# Predictions of a model fitted to DFT for possibly hypothetical materials (not simulated directly)

Task: estimate the ML-r2SCAN+rVV10 result for the (110) surface of ordered InSb0.375As0.125P0.5 (space group I-42d, no. 122).
Answer: ionisation energy 5.11 eV

Q: What does ML-r2SCAN+U give for the (1-20) surface of CuMn6O13 (space group P-1)?
A: The ionisation energy is 7.00 eV.

Task: estimate the ML-r²SCAN result for the (010) surface of K2 Mn1 Rh2 S6 (space group C2/m, no. 12).
Answer: ionisation energy 4.19 eV

Q: What does ML-r²SCAN give for the (0001) surface of Ca2ScAu2O4Cl (space group P-3m1)?
A: The ionisation energy is 6.76 eV.

Q: What does ML-r2SCAN+rVV10 give for the (10-12) surface of Fe1 O2 Rb1 (space group P-62c, no. 190)?
A: The ionisation energy is 3.29 eV.

Q: What does ML-r²SCAN give for the (0001) surface of Al1 Ga1 O3 (space group R-3, no. 148)?
A: The ionisation energy is 6.77 eV.

Q: What does ML-r2SCAN+rVV10 give for the (110) surface of Na2Se·2H2O (space group Cmmm, no. 65)?
A: The ionisation energy is 4.82 eV.

Q: What does ML-r²SCAN give for the (023) surface of As2 Ba9 Se6 (space group Cmcm, no. 63)?
A: The ionisation energy is 3.00 eV.